Surrogate-model predictions for known or invented materials (not simulated directly)

- O6 Rb1 Ta1 Te1 (Imma), temperature: 300: ML-r²SCAN average LTC at 300 K excluding isotope scattering, from r2SCAN Boltzmann transport calculations 3.05 W/(m·K)
- Fm-3m GeTe(110) on P21/c Ca3WO6(010): ML-r²SCAN+rVV10 (remark: this method failed a lab check) work of separation 0.81 J/m2
- Cs5 Ni1 O4 (P2$_{1}$/c): ML-r²SCAN+U and HSE06 electronic part of the relative permittivity (ε$_{el}$) 3.40
- MgFeGa2 (I4/mmm), (112) surface: ML-r²SCAN ΔE_F* (r2SCAN) -1.58 eV
- amorphous B66Si21Ni13 oxide: ML-r²SCAN with HSE06's shift (remark: a learned potential made the glass; this method failed a lab check) predicted optical band gap (Tauc) 5.97 eV
- InAs0.3125P0.6875/InAs0.4375P0.5625 on GaAs0.375Sb0.625(001): ML-HSE06 with spin–orbit coupling (remark: this method failed a lab check) ΔE$_{c}$ (InAs$_{0.4375}$P$_{0.5625}$ relative to InAs$_{0.3125}$P$_{0.6875}$) -0.06 eV
- amorphous La49Si45Ti6 oxide: ML-r²SCAN with HSE06's shift (remark: a learned potential made the glass; this method failed a lab check) predicted optical band gap (Tauc) 5.08 eV
- Hf$_{2}$Cu–ZnS(001) interface: ML-r²SCAN with HSE06 band edges (remark: this method failed a lab check) Schottky barrier Φ$_{n}$ 0.96 eV
- (111) Ni1 Ta3 surface (Fm$\bar{3}$m): ML-r²SCAN vacuum work function 3.94 eV
- As2 Ca4 Cs1 Na1 Si1 (P2/m): ML-HSE06 electronic part of the relative permittivity (ε$_{el}$) 7.02
- Mg1 Y2 Zn7 (Pnna): ML-r²SCAN formation energy -0.31 eV atom⁻¹
- amorphous Zn60W18Ga14Ge8 oxide: ML-r²SCAN+rVV10 (remark: a learned potential made the glass) tensile modulus 73 GPa